A fitted model's guesses (not simulated directly).

We ran ML-r2SCAN meta-GGA on glassy P49Cu33Si11Nb7 (remark: a learned potential made the glass; the modulus is about 15% above a fully relaxed glass's) and found that its elastic modulus is 84 GPa.
When amorphous Sb41S24Te35 is calculated with ML-r²SCAN+rVV10 (remark: a learned potential made the glass), the elastic modulus is 20.4 GPa.
We ran ML-r²SCAN+rVV10 on glassy SnO2-Ta2O5-ZrO2 (molar ratio 78.9:11.1:10) (remark: a learned potential made the glass) and found that its elastic modulus is 121 GPa.
When glassy WO3-Nb2O5-SiO2-La2O3 (molar ratio 53.8:20.5:17.9:7.7) is calculated with ML-r²SCAN+rVV10 (remark: a learned potential made the glass), the elastic modulus is 43.3 GPa.
We ran ML-r2SCAN meta-GGA on melt-quenched amorphous Hf50Ni32Zr18 (remark: a learned potential made the glass; the modulus is about 15% above a fully relaxed glass's) and found that its elastic modulus is 85 GPa.
We ran ML-r²SCAN+rVV10 on amorphous Zn50Cu50 oxide (remark: a learned potential made the glass) and found that its elastic modulus is 78 GPa.
We ran ML-r²SCAN+rVV10 on glassy ZrO2-BaO-SiO2 (molar ratio 41:31:28) (remark: a learned potential made the glass) and found that its elastic modulus is 71 GPa.
When glassy Te60Ge23Sb17 is calculated with ML-r²SCAN+rVV10 (remark: a learned potential made the glass), the elastic modulus is 22.5 GPa.
We ran ML-r²SCAN+rVV10 on glassy InO0.66N0.56 (remark: a learned potential made the glass) and found that its elastic modulus is 100 GPa.
We ran ML-r²SCAN+rVV10 on glassy Hf0.87B0.08Ba0.05O0.2N1.14 (remark: a learned potential made the glass) and found that its elastic modulus is 154 GPa.
When amorphous Ti80Si20 is calculated with ML-r2SCAN meta-GGA (remark: a learned potential made the glass; the modulus is about 15% above a fully relaxed glass's), the elastic modulus is 126 GPa.
When amorphous Ni29Ti28Cu19P24 is calculated with ML-r2SCAN meta-GGA (remark: a learned potential made the glass; the modulus is about 15% above a fully relaxed glass's), the elastic modulus is 137 GPa.